Approximate values from a learned model for known or invented materials (not simulated directly):

| formula | space group | system | method | remark | result |
|---|---|---|---|---|---|
| orthorhombic W3Mo3Cu2O16 | Cmcm | - | ML-r2SCAN | - | bulk modulus 188 GPa |
| Mg15ZnSe8S8 | Fmm2 | N on S's site, in the growth that favours it most | ML-r²SCAN+rVV10 with HSE06 band edges | further charges may be stable | formation energy with Fermi level in mid gap 1.69 eV |
| rhombohedral GaN (gallium(III) nitride) | R3m | (10-11) slab | ML-r2SCAN | - | ionization potential 5.85 eV |
| Nb3Y on top of a-ZrO2 | - | - | ML-r2SCAN | a learned potential made the glass | unrelaxed work of separation 3.82 J/m² |